Estimates, from a fitted model

ML-estimated Debye temperature Θ_D [K]:
PrH4As12 is 243
Ti5Si is 467
MnRhP3 is 497
Nb0.96Ta0.04AlCr2 is 505
MgClO is 372
Ba2Cr3GeAs2P6 is 314
Ni0.5F0.5 is 387
Lu0.48Sc0.52MnGa is 314
P3O7 is 445
pyrochlore Eu2Pt2O7 is 368
YbC2Ni [Pnma] is 409
TbFe10N2 is 390
CeCr2Si2Ir is 359
Y2.25Tb0.75Ir is 179
Ni3B5Pt9 is 267
SrGd2Bi2 [I4/mmm, #139] is 170
CeRuGe4Si2 is 327
CeO4 is 332
YbAgSi4 is 354
Gd2FeSn6 [Cmmm, #65] is 226
Ni0.86Cr0.14 [Fm-3m] is 478
TbPt2Co0.02Sn4.98 is 216
KNi2N2 is 307
Rh15Ir1.98Ni0.02S15 is 335
Ba2Mo2Se3O14 is 275
PtBr (platinum monobromide) [F-43m, #216] is 128
ZrAl3Tb2 is 345
NaCa2Dy2Si4O16 is 505
LiCaSb is 303
Tb2Nd9Re3S2O25 is 382
SrP2Ir2 is 268
LaOs4In12 [Im-3, #204] is 237